Machine-learning estimates, not calculations

tetragonal O2Zr, diffusion of interstitial Mo, 2+ charge state; ML-estimated r2SCAN; migration barrier: 1.85 eV
3C-CSi, diffusion of interstitial Co, neutral charge state; ML-estimated r2SCAN; migration barrier: 1.77 eV
diamond-cubic Si, diffusion of interstitial Cr, 3+ charge state; ML-HSE06; migration barrier: 1.34 eV